# A fitted model's guesses (not first-principles results)

Calculations on amorphous indium-germanium-selenium (5 at.% In, 50 at.% Ge and 45 at.% Se) with ML-r2SCAN+rVV10 (remark: a learned potential made the glass) yield a density of 5.0 g/cm³.

With ML-r2SCAN+rVV10, we obtain for amorphous tin-germanium-selenium-sulfur (18 at.% Sn, 20 at.% Ge, 10 at.% Se and 52 at.% S) (remark: a learned potential made the glass) a density of 3.7 g/cm³.

Calculations on amorphous Al38B30Mg20Zr12 oxynitride with 8% N with ML-r2SCAN+rVV10 (remark: a learned potential made the glass) yield a density of 3.2 g/cm³.

Calculations on amorphous Si₂₁.₄Al₁₁.₂Y₄.₉O₅₃.₈N₈.₈ with ML-r2SCAN+rVV10 (remark: a learned potential made the glass) yield a density of 3.0 g/cm³.

Calculations on amorphous Sb51Si15Te34 with ML-r2SCAN+rVV10 (remark: a learned potential made the glass) yield a density of 5.5 g/cm³.

Calculations on amorphous cobalt-lead (92 at.% Co and 8 at.% Pb) with ML-r²SCAN (remark: a learned potential made the glass) yield a density of 9.3 g/cm³.

With ML-r2SCAN+rVV10, we obtain for amorphous Sn40Ga28Zn18W14 oxide (remark: a learned potential made the glass) a density of 6.2 g/cm³.

Calculations on amorphous arsenic-sulfur (54 at.% As and 46 at.% S) with ML-r2SCAN+rVV10 (remark: a learned potential made the glass) yield a density of 3.5 g/cm³.